AgNiAuF6 (P-31c, no. 163)
functional: ML-r2SCAN+U
ΔH_f: -1.56 eV per atom

Li16Cr7GaF40 (Pmn21)
functional: ML-r2SCAN+U
ΔH_f: -3.14 eV per atom

Sr2ScNi8B5 (P-6m2)
functional: ML-r2SCAN
ΔH_f: -0.35 eV per atom

AlHf3O8 (C2/m, no. 12)
functional: ML-r2SCAN+U
ΔH_f: -3.44 eV per atom